Estimates for ideal, clean interfaces

{"compound": "P63/mmc Sr(0001) on P4/mmm NbIr(101)", "method": "surrogate r2SCAN+rVV10", "separation work [J/m2]": 2.1}
{"compound": "3C-Ag(100) grown on orthorhombic Ag2SO4(001)", "method": "surrogate r2SCAN+rVV10", "remark": "this method failed a lab check: work of separation", "separation work [J/m2]": 1.2}
{"compound": "Pm-3m MgAg(100) on R-3m RbPrSe2(10-11)", "method": "surrogate r2SCAN+rVV10", "remark": "this method failed a lab check: work of separation", "separation work [J/m2]": 0.5}
{"compound": "interface between Na(110) and CrB-structured NbB(111)", "method": "surrogate r2SCAN+rVV10", "remark": "this method has passed no lab check, and failed one on pairs that react", "ideal work of separation (W_sep) [J/m2]": 1.3}